Machine-learning estimates, not calculations

Pnma Cr₃C₂(001) deposited on Fm3̄m Ir(111)
functional: estimated r2SCAN+rVV10
work of separation: 5.45 J/m^2

Cmcm ZrGe₂(010) deposited on Pnma BaI₂(100)
functional: estimated r2SCAN+rVV10
remark: this method failed a lab check: work of separation
work of separation: 0.45 J/m^2

Pm3̄m BaNbO₃(100) deposited on I4̄ ZnAl₂Te₄(100)
functional: estimated r2SCAN+rVV10
remark: this method failed a lab check: work of separation
work of separation: 0.65 J/m^2

Cmcm ScGe₂(010) deposited on C2/c Ta₂O₅(110)
functional: estimated r2SCAN+rVV10
remark: this method failed a lab check: work of separation
work of separation: 1.72 J/m^2

P4/mmm MnPt(001) deposited on Pm3̄m ZrIr₃(110)
functional: estimated r2SCAN+rVV10
work of separation: 5.42 J/m^2

P4/mmm TiAl(001) deposited on Fm3̄m ErSb(100)
functional: estimated r2SCAN+rVV10
work of separation: 2.59 J/m^2

Immm LiC(101) deposited on Pna2₁ MgSiN₂(100)
functional: estimated r2SCAN+rVV10
work of separation: 1.37 J/m^2

film of RuAl(110) on MgWO₄(1̄11) (wolframite structure)
functional: estimated r2SCAN+rVV10
remark: this method failed a lab check: a work of adhesion's change between two substrates
work of separation: 1.24 J/m^2

P6₃/mmc V₂AlC(0001) deposited on Cmc2₁ Si₂N₂O(110)
functional: estimated r2SCAN+rVV10
remark: this method failed a lab check: work of separation
work of separation: 2.93 J/m^2

Pnma TiB(001) deposited on F4̄3m CdTe(110)
functional: estimated r2SCAN+rVV10
remark: this method failed a lab check: work of separation
work of separation: 1.66 J/m^2

Pnma CoB(210) deposited on Pm3̄m LaSn₃(110)
functional: estimated r2SCAN+rVV10
work of separation: 2.27 J/m^2

Pm3̄m TbMg(100) deposited on Fm3̄m CaSe(100)
functional: estimated r2SCAN+rVV10
remark: this method failed a lab check: work of separation
work of separation: 0.96 J/m^2

Im3̄m V(111) deposited on P6₃/mmc Ti₂InN(0001)
functional: estimated r2SCAN+rVV10
work of separation: 4.3 J/m^2

P6₃/mmc Pt₂B(101̄0) deposited on Fm3̄m Pd(110)
functional: estimated r2SCAN+rVV10
work of separation: 3.58 J/m^2

I4₁/a BaWO₄(001) deposited on P4̄m2 AlGaAs₂(001) [zincblende (100)]
functional: estimated r2SCAN+rVV10
work of separation: 0.74 J/m^2

Fm3̄m CaS(100) deposited on Pa3̄ MgTe₂(110)
functional: estimated r2SCAN+rVV10
work of separation: 0.42 J/m^2

Fm3̄m Pb(110) deposited on I4/mcm BaTe₂(112)
functional: estimated r2SCAN+rVV10
remark: this method failed a lab check: work of separation
work of separation: 0.57 J/m^2

P6̄m2 TaN(101̄0) deposited on P6̄m2 NbN(101̄1)
functional: estimated r2SCAN+rVV10
work of separation: 3.87 J/m^2

film of Re(0001) on YF₃(001) (β-YF3 structure)
functional: estimated r2SCAN+rVV10
remark: this method failed a lab check: a work of adhesion's change between two substrates
work of separation: 0.67 J/m^2

P6/mmm VB₂(101̄1) deposited on R3̄m TlErS₂(0001)
functional: estimated r2SCAN+rVV10
remark: this method failed a lab check: work of separation
work of separation: 0.51 J/m^2

P4/nmm Ta2Se(001) on P63/mmc NiSb(10-10)
functional: estimated r2SCAN+rVV10
work of separation: 0.42 J/m^2

film of Be(0001) on ZnTiO₃(101̄4) (ilmenite structure)
functional: estimated r2SCAN+rVV10
remark: this method failed a lab check: a work of adhesion's change between two substrates
work of separation: 1.39 J/m^2

Fm3̄m Au(111) deposited on Im3̄m Cr(111)
functional: estimated r2SCAN+rVV10
work of separation: 3.42 J/m^2

C2/m Ta₂Te₃(201̄) deposited on Pnma Fe₃C(010)
functional: estimated r2SCAN+rVV10
work of separation: 1.55 J/m^2

I4/mmm Gd₂BiO₂(101) deposited on Fd3̄m Ge(111)
functional: estimated r2SCAN+rVV10
remark: this method failed a lab check: work of separation
work of separation: 1.28 J/m^2

P4/nmm AcOCl(001) deposited on R3̄c LaAlO₃(011̄2)
functional: estimated r2SCAN+rVV10
work of separation: 0.51 J/m^2

Fm3̄m ZrC(100) deposited on I4/mcm Ta₂B(101)
functional: estimated r2SCAN+rVV10
work of separation: 3.32 J/m^2

Fd3̄m SrPd₂(111) deposited on Fm3̄m HfO₂(111)
functional: estimated r2SCAN+rVV10
remark: this method failed a lab check: work of separation
work of separation: 1.2 J/m^2

Fm3̄m TaN(100) deposited on P6₃/mmc Tm(0001)
functional: estimated r2SCAN+rVV10
work of separation: 3.02 J/m^2

Fm3̄m Au(110) deposited on Pm3̄m RuAl(111)
functional: estimated r2SCAN+rVV10
work of separation: 3.37 J/m^2

Fm-3m Rh(111) on P63/mmc NiAs(10-10)
functional: estimated r2SCAN+rVV10
work of separation: 3.13 J/m^2

Pm3̄m YZn(100) deposited on P6₃/mmc Tm(101̄1)
functional: estimated r2SCAN+rVV10
work of separation: 2.59 J/m^2